Estimates for ideal, clean interfaces

## monoclinic Zn2V2O7 (110) on top of trigonal MgO2H2 (0001)
estimated r²SCAN+rVV10 results
work of separation (WoS): 0.5 J/m2

## hexagonal Ti (0001) on top of cubic SiGe (110)
estimated r²SCAN+rVV10 results
remark: this method failed a lab check: work of separation
work of separation (WoS): 3.6 J/m2

## cubic InP (110) on top of cubic PbTe (110)
estimated r²SCAN+rVV10 results
work of separation (WoS): 0.4 J/m2

## rhombohedral Ni3Se2 (11-20) on top of rhombohedral NiS (11-20)
estimated r²SCAN+rVV10 results
work of separation (WoS): 2.1 J/m2

## Cmcm HfSi2(010) on Fd-3m ZrW2(110)
estimated r²SCAN+rVV10 results
work of separation (WoS): 4.6 J/m2

## hexagonal Pm (0001) on top of orthorhombic PdSi (111)
estimated r²SCAN+rVV10 results
work of separation (WoS): 3.3 J/m2

## hexagonal Nb5N6 (0001) on top of hexagonal Ta5N6 (0001)
estimated r²SCAN+rVV10 results
work of separation (WoS): 5.5 J/m2

## fcc Ac (100) on top of fcc Cu (100)
estimated r²SCAN+rVV10 results
work of separation (WoS): 2.3 J/m2

## tetragonal Pd4S (100) on top of cubic Fe (100)
estimated r²SCAN+rVV10 results
work of separation (WoS): 3.3 J/m2

## P63/mmc Zr3Al3C5(0001) on Fd-3m ZnGa2O4(111)
estimated r²SCAN+rVV10 results
remark: this method failed a lab check: work of separation
work of separation (WoS): 2.6 J/m2

## trigonal SrMg2Sb2 (0001) on top of paraelectric BaAl2O4 (0001)
estimated r²SCAN+rVV10 results
work of separation (WoS): 1.6 J/m2

## Ni (001) deposited on C49-type HfSi2 (101)
estimated r²SCAN+rVV10 results
remark: this method has passed no lab check, and failed one on pairs that react
interfacial cleavage energy: 4.5 J/m2